Throughout this document, values are a machine-learned model's estimates of what the named functional would produce, not calculations or measurements. Some random noise has been added.

The ML-DFT (r2SCAN) value of the relaxed work of separation (cost per unit area of detaching the film, with the impurity on the more favourable face) for FeB-type TiSi(210) covered first with 1.38 ML of Mn and then with Bi(0001) (remark: not checked against measurements) is 1.8 J m-2.
According to ML-r2SCAN+rVV10, the work of separation for Pb(001) on C40-type TaSi2(10-11) with 1.3e15 N atoms per square centimetre trapped beneath the film (remark: this method has passed no lab check, and failed one on pairs that react) equals 0.4 J m-2.
The value we adopt for the ML-hybrid DFT (HSE06) association energy (positive = bound) for neutral defects of the (Sb_{O}–Hfᵢ) defect complex in B1 magnesium monoxide is 6.6 eV.
Property: binding energy (positive if they attract) (between neutral defects); system: As(Ge)–Au(i) in α-Ge; ML-hybrid DFT (HSE06) value: 0.9 eV.
Turning to Sn on Ge's site next to Zn on Ge's site in diamond-cubic Ge (Fd-3m), the ML-hybrid DFT (HSE06) binding energy Eb (neutral pair from neutral constituents, positive if bound) amounts to 0.5 eV.
With exchange and correlation described by ML-DFT (r2SCAN), the interfacial segregation energy (energy at the preferred interface site, taking the semiconductor interior as zero) for the Mg-on-Si substitution at the Si(001) face beneath a layer of a-Y0.8Sr0.2O1.4 (remark: an idealized interface; a learned potential made the glass) is -1.3 eV.
The table lists the ML-DFT (r2SCAN) segregation energy (energy change on moving the dopant from inside the semiconductor to its most stable interface site) for Se on a host lattice site located at the Si(110)/SrSi (relaxed from COD 1538529) boundary (remark: an idealized interface) as about -2.6 eV.
Based on ML-hybrid DFT (HSE06), the binding energy E_b for neutral defects (positive if bound) for the Ti–Sc complex (Ti_{In}–Sc_{i}) in bixbyite indium oxide (Ia-3) is estimated at -1.1 eV.
In ML-DFT (r2SCAN), the relaxed work of separation (impurity left on the energetically preferred surface) associated with rock salt-type MgO(001) covered first with 13.6 atoms/nm² of Cl and then with W(110) (remark: not checked against measurements) is 0.65 J m-2.
For Rh(111) on monazite-type LaPO4(010) with F at 4.6 atoms per nm² where the two meet (remark: this method failed a lab check: a work of adhesion's change between two substrates), we find the ML-r2SCAN+rVV10 relaxed work of separation (impurity left on the energetically preferred surface) to be 1.1 J m-2.
Going by ML-DFT (r2SCAN), the interface segregation energy (referenced to the dopant inside the semiconductor, negative if the best interface site attracts it) for Bi at a site normally held by Si placed at the YPd3 (relaxed from COD 1522384)-on-Si(001) interface (remark: an idealized interface) should be -1.4 eV.
The predicted relaxed adhesion energy (work per area to split the interface, minimized over which surface keeps the impurity) for Pb(001) on B-terminated aluminium diboride-type NbB2(0001) with 5.0 C atoms per square nanometre trapped beneath the film (remark: not checked against measurements), using ML-DFT (r2SCAN), is 0.1 J m-2.
Property: relaxed separation work; system: caesium chloride-type RuSi(110) covered first with an amount of Mg equivalent to 0.58 ML and then with TiN(001) (remark: not checked against measurements); ML-DFT (r2SCAN) value: 0.92 J m-2.
At the ML-hybrid DFT (HSE06) level, the binding energy (positive if they attract) (between neutral defects) for a pair made of a vanadium interstitial defect and a Cl interstitial defect in quartz-type GeO2 is about 4.39 eV.
In the case of the complex formed by Sb replacing Ga and interstitial Cr (Sb_Ga–Cr_i) in beta-Ga2O3, the association energy (neutral pair from neutral constituents, isolated defects minus complex) from ML-hybrid DFT (HSE06) is about -0.9 eV.
For the pairing energy for neutral defects (positive = bound) for interstitial cobalt complexed with carbon substituting for sulfur in 2H-tungsten disulfide, the ML-hybrid DFT (HSE06) value is about 2.09 eV.
The short answer is that the ML-r2SCAN+rVV10 work of separation (relaxed, with the impurity staying on whichever surface gives the lower energy) for In(101) in contact with rock salt-type LiF(001) across an interface containing 12.7 S atoms per square nanometre (remark: this method failed a lab check: a work of adhesion's change between two substrates) is about 0.3 J m-2.
